Machine-learning estimates, not calculations

According to estimated r2SCAN+rVV10, P63/mmc Be(0001) on P-3m1 Ta2C(10-10) has a work of separation of 4.52 J/m².

According to estimated r2SCAN+rVV10, a film of Ni(111) on HfSi2(101) (C49 type) (remark: this method has passed no lab check, and failed one on pairs that react) has a work of separation of 4.06 J/m².

According to estimated r2SCAN+rVV10, a film of Ni(001) on ZrO2(001) (tetragonal zirconia structure) (remark: this method failed a lab check: a work of adhesion's change between two substrates) has a work of separation of 1.71 J/m².

At the estimated r2SCAN+rVV10 level, LiTl(100) [Pm-3m] on a BaWO4(112) [I41/a] substrate (remark: this method failed a lab check: work of separation) shows a work of separation of 0.92 J/m².